Machine-learning estimates, not calculations

When P63/mmc Ti3Al(10-10) on Pm-3m ScRh3(111) is calculated with ML-r2SCAN+rVV10, the work of separation is 5.09 J/m². We ran ML-r2SCAN+rVV10 on P-62m TaN(11-20) on Imm2 Cu2SnTe3(010) and found that its work of separation is 0.69 J/m². We ran ML-r2SCAN+rVV10 on the Fm-3m Ag(110)/Pnma HfSi(001) interface and found that its work of separation is 2.29 J/m². When the P6/mmm YSi2(11-20)/Pm-3m Sr3BiN(110) interface is calculated with ML-r2SCAN+rVV10 (remark: this method failed a lab check: work of separation), the work of separation is 0.83 J/m². When the Pm-3m TmMg(100)/P-6m2 TaN(10-11) interface is calculated with ML-r2SCAN+rVV10, the work of separation is 3.51 J/m². When the P-4m2 HgCdTe2(001) [zincblende (100)]/I-42d CuInS2(110) interface is calculated with ML-r2SCAN+rVV10, the work of separation is 0.33 J/m². We ran ML-r2SCAN+rVV10 on the Pm-3m SrMnO3(111)/R-3m MgB9N(0001) interface and found that its work of separation is 3.13 J/m². When the Pm-3m ScPd3(111)/Fm-3m LiH(100) interface is calculated with ML-r2SCAN+rVV10 (remark: this method failed a lab check: work of separation), the work of separation is 1.18 J/m². We ran ML-r2SCAN+rVV10 on the Al3Sc(111)/MoO2(−101) interface (remark: this method has passed no lab check, and failed one on pairs that react) and found that its work of separation is 2.58 J/m². We ran ML-r2SCAN+rVV10 on P63/mmc Zr2InN(0001) on Fd-3m Mg2GeO4(111) (remark: this method failed a lab check: work of separation) and found that its work of separation is 4.14 J/m². We ran ML-r2SCAN+rVV10 on P-6m2 NbN(10-11) on Cmcm LaRh(010) and found that its work of separation is 2.33 J/m². We ran ML-r2SCAN+rVV10 on the Fdd2 Y3Ge5(011)/Pm-3m HfIr3(100) interface and found that its work of separation is 4.68 J/m².